Neural-network predictions for real and hypothetical materials.

| formula | functional | remark | ΔE_f [eV/atom] |
|---|---|---|---|
| amorphous Ta44Ti40Hf16 oxide | ML-r2SCAN+rVV10 | a learned potential made the glass | -3.22 |
| amorphous Y67Co33 oxide | ML-r2SCAN+rVV10 | a learned potential made the glass | -3.25 |
| amorphous Hf0.61Al0.26Ti0.13O1.87 | ML-r2SCAN+rVV10 | a learned potential made the glass | -3.56 |
| amorphous ZrNaOxNy (Zr:Na = 63:37, O:N = 61:39) | ML-r2SCAN+rVV10 | a learned potential made the glass | -2.45 |
| amorphous P0.65La0.35O2.15 | ML-r2SCAN+rVV10 | a learned potential made the glass | -2.94 |
| amorphous SiMgOxNy (Si:Mg = 69:31, O:N = 29:71) | ML-r2SCAN+rVV10 | a learned potential made the glass | -1.63 |
| amorphous Co0.7Al0.15B0.15 | ML-DFT-r2SCAN | a learned potential made the glass | -0.05 |
| amorphous Ti66C22H7O5 at 2.462 g/cm³ | ML-r2SCAN+rVV10 | a learned potential made the glass | -0.47 |
| amorphous H-B-Si (27 at.% B and 11 at.% Si, balance H, ρ = 2.255 g/cm³) | ML-r2SCAN+rVV10 | a learned potential made the glass | 0.11 |
| amorphous As0.19Sb0.08Se0.73 | ML-r2SCAN+rVV10 | a learned potential made the glass | -0.01 |
| a-HfO2–La2O3–TiO2 (84.8 mol% HfO2, 8.7 mol% La2O3, 6.5 mol% TiO2) | ML-r2SCAN+rVV10 | a learned potential made the glass | -3.73 |
| amorphous Mg0.32As0.46Sb0.22 | ML-r2SCAN+rVV10 | a learned potential made the glass | -0.32 |
| amorphous SiGeOxNy (Si:Ge = 62:38, O:N = 62:38) | ML-r2SCAN+rVV10 | a learned potential made the glass | -1.75 |
| amorphous AlSrSiOxNy (Al:Sr:Si = 77:15:8, O:N = 82:18) | ML-r2SCAN+rVV10 | a learned potential made the glass | -2.85 |
| amorphous B0.37Pb0.35Ta0.28O1.605 | ML-r2SCAN+rVV10 | a learned potential made the glass | -2.42 |
| amorphous Fe0.72Co0.22Y0.03B0.03 | ML-DFT-r2SCAN | a learned potential made the glass | 0.08 |
| amorphous Si0.61B0.24Ca0.15O1.73 | ML-r2SCAN+rVV10 | a learned potential made the glass | -2.93 |
| amorphous B0.77Si0.14Zr0.09O1.615 | ML-r2SCAN+rVV10 | a learned potential made the glass | -2.70 |
| amorphous C66Hf34 oxide | ML-r2SCAN+rVV10 | a learned potential made the glass | -2.74 |
| amorphous ZrTiBaOxNy (Zr:Ti:Ba = 58:22:20, O:N = 62:38) | ML-r2SCAN+rVV10 | a learned potential made the glass | -2.76 |
| amorphous Ti0.42Ta0.12Zr0.11P0.35 | ML-DFT-r2SCAN | a learned potential made the glass | -0.83 |
| amorphous Sb0.24Te0.3Se0.46 | ML-r2SCAN+rVV10 | a learned potential made the glass | -0.04 |
| amorphous In0.09Te0.8Se0.11 | ML-r2SCAN+rVV10 | a learned potential made the glass | 0.01 |
| amorphous Al0.8Pb0.2O1.4 | ML-r2SCAN+rVV10 | a learned potential made the glass | -2.90 |